crystal, symmetry, system, functional, remark, result
KBaBP2O8, Cc, -, ML-r2SCAN + SOC, -, SOC-induced spin-splitting parameter α (conduction band) 0.0571 eV Å
Hf16In3Pd4Se9, I4/mmm, -, ML-r2SCAN meta-GGA, -, bulk modulus of elasticity 96 GPa
Hg8Cd7MoSe8Cu8, P1, -, ML-r2SCAN+rVV10, -, volume 22.2 Å³/atom
RuNi4Mg6, I-42m, -, ML-r2SCAN meta-GGA, -, reflectance (λ = 633 nm) 59.8 %
Zr5IrPt4, P4/mmm, -, ML-r2SCAN meta-GGA, -, reflectance (λ = 650 nm) 64.8 %
Mn4CoAl, Cmmm, -, ML-r2SCAN meta-GGA, -, magnetization 0.038 T
Sr2Pt2C3, P21/c, -, ML-r2SCAN meta-GGA, -, fraction of daylight transmitted by a 10-nm-thick film 42.3 %
InAl2SbAs2, Cmc21, -, ML-r2SCAN+rVV10 shifted to the HSE06 gap, -, predicted blueshift of the absorption onset from the bandgap 0.140 eV
Na2P3, Fmmm, -, ML-r2SCAN+rVV10 and r2SCAN, -, electron polaron binding energy 27 meV
Ca4As2O(001) [I4/mmm]/RbTmS2(10-14) [R-3m] stack, -, -, ML-r2SCAN+rVV10 with HSE06 band edges, 4f levels left out, conduction band step from RbTmS2 to Ca4As2O 0.36 eV
a-Si0.81Lu0.19O1.91, -, -, ML-r2SCAN+rVV10, a learned potential made the glass, mean cation coordination number 4.33
Ca2PdSr, P4/mmm, -, ML-r2SCAN meta-GGA, -, Fermi-level density of states 0.513 per eV per atom
Ba12ZnAu5, Immm, -, ML-r2SCAN meta-GGA, -, spin-orbit-corrected formation energy per atom -0.46 eV atom⁻¹
HfPdCuIn, F-43m, -, ML-r2SCAN meta-GGA, -, reflectance (λ = 550 nm) 41.3 %
BaTaTlAu2Se4S3, C2/c, at 300 K, ML-r2SCAN+rVV10, -, median MFP of heat-carrying phonons 5.5 nm
Ba3LaMo2O9, P63/mmc, -, ML-r2SCAN shifted to the HSE06 gap, -, direct absorption onset at α = 1 μm⁻¹ 1.42 eV